At the ML-r²SCAN+rVV10 with HSE06 band edges level, orthorhombic Sb₂Se₃(101)/β-KBiS₂(11-20) shows a valence offset (film less substrate) of 0.20 eV.
According to ML-r2SCAN meta-GGA, dilute-limit Ga incorporation in ruthenium (space group P6₃/mmc) has a heat of solution from its element of -0.06 eV.
At the ML-HSE06 hybrid DFT level, Si₀.₄₅Ta₀.₃₈Y₀.₁₇O₁.₁₄₂N₀.₆₄₂ glass (remark: a learned potential made the glass) shows a predicted gap with tail states of 3.55 eV.
At the ML-r2SCAN meta-GGA level, LaSmCo₄B₄ (space group Cmmm) shows an energy of formation of -0.43 eV/atom.
At the ML model of a dielectric-dependent hybrid + SOC level, K₀.₅Ag₀.₅Ta₀.₇₅Nb₀.₂₅O₃/LaGaₓSc₁₋ₓO₃ (x = 0.5), strained to K₀.₅Ag₀.₅Ta₀.₇₅Sb₀.₂₅O₃ (001) (remark: this method failed a lab check) shows a hole barrier from the first layer into the second of 0.27 eV.
According to ML-r²SCAN+U, AlV₂(P₂O₇)₂ (space group P2₁/c) has a hole mass of 22.2 m_e.
According to ML-r2SCAN meta-GGA, KNiIn₄ (space group Cmcm) has a plasma frequency of 4.71 eV.
According to ML-r²SCAN with HSE06 band edges, the Ta₂Co/β-Ga₂O₃(-201) interface (remark: this method failed a lab check) has an electron barrier of -0.27 eV.
At the ML-HSE06 + SOC level, Si₁₋ₓGeₓ (x = 0.625)/Si₁₋ₓGeₓ (x = 0.5), strained to Si₀.₇₅Ge₀.₂₅ (110) (remark: this method failed a lab check) shows a hole barrier from the first layer into the second of 0.14 eV.
According to ML-r²SCAN+rVV10, dmitryivanovite (monocalcium aluminate) has a hole mass of 9.8 m_e.
According to ML-r2SCAN meta-GGA, SrErAc3WO3N4 (space group P63mc) has a bulk modulus of 131 GPa.
According to ML-r²SCAN+rVV10 with HSE06 band edges, barium-site potassium in Ba₃SbN (space group P6₃/mmc) (in the growth that favours it most) (remark: further charges may be stable) has a formation energy with Fermi level in mid gap of 0.38 eV.
According to ML-r²SCAN+U, Ba₂Mn(TaO₄)₂ (space group P2₁/c) has a bulk modulus of 106 GPa.
At the ML-r2SCAN meta-GGA level, scandium pyrogermanate (space group C2/m) shows a static permittivity of 12.0.
According to ML-r²SCAN+rVV10, a Ni(001)/aluminium diboride-structured ScB₂(10−11) stack (remark: this method failed a lab check) has a work of separation of 4.12 J/m².
According to ML-r²SCAN on a learned potential's paths, rhodium diffusing interstitially in NiRh₂F₉ (space group P321) (path: the easiest) has a migration barrier of 1.02 eV.
According to ML-r²SCAN+rVV10, amorphous Sb12Te41S35Se12 (remark: a learned potential made the glass) has a formation energy of 0.04 eV/atom.
At the ML-DFT (PBEsol) level, NiRhBe₂ (space group Fm-3m) shows a phonon-limited resistivity at 300 K of 3.59 μΩ cm.
At the ML-r2SCAN meta-GGA level, Al₅Sc₃ (space group P4/mmm) shows a shear modulus of 57 GPa.
At the ML-r2SCAN meta-GGA level, Li₂YNiF₇ (space group Pm) shows a predicted band gap of 3.53 eV.
According to ML-r²SCAN+rVV10, CsScSe₂ (space group R-3m) has a mean electron mass of 0.59 m_e.
At the ML-r²SCAN+U and HSE06 level, MgFeCr₂O₈ (space group C2/m) shows a static permittivity of 9.7.
According to ML-r2SCAN meta-GGA, CaMg₂PN (space group Imma) has an energy of formation of -1.02 eV/atom.
At the ML-r²SCAN+rVV10 level, 68SnO₂–17WO₃–15GeO₂ glass (mol%) (remark: a learned potential made the glass) shows a density of 6.20 g/cm³.